Estimated by a model fitted to DFT

crystal	functional	remark	work of separation [J/m²]
hexagonal YB2(10-11)/tetragonal RbAlF4(001)	ML-r2SCAN+rVV10	this method failed a lab check: work of separation	0.18
body-centered tetragonal In(110)/hexagonal Hf2S(10-10)	ML-r2SCAN+rVV10	-	1.85
Fm-3m GdSb(100) on Fm-3m PbSe(110)	ML-r2SCAN+rVV10	this method failed a lab check: work of separation	0.89
R-3m RbErO2(10-14) on P-3m1 La2O3(0001)	ML-r2SCAN+rVV10	-	1
tetragonal V3B2(110)/hexagonal AlB2(0001)	ML-r2SCAN+rVV10	-	5.88
tetragonal Ni3P(110)/cubic ScPt3(100)	ML-r2SCAN+rVV10	-	3.32
cubic CoSi2(110)/tetragonal MgH2(100)	ML-r2SCAN+rVV10	this method failed a lab check: work of separation	1.68
P63mc BeO(11-20) on Pbcn AlTaO4(010)	ML-r2SCAN+rVV10	-	2.21
orthorhombic SrN6(001)/orthorhombic PtGeSe(100)	ML-r2SCAN+rVV10	-	0.56
hexagonal Sc2O2S(0001)/ilmenite-type CaSnO3(0001)	ML-r2SCAN+rVV10	-	0.49
hexagonal Mo2GaC(10-12)/bcc Cr(100)	ML-r2SCAN+rVV10	-	4.05
Ti-terminated Ti2GaC(0001) covered by AgMg(110)	ML-r2SCAN+rVV10	this method has passed no lab check, and failed one on pairs that react	3.14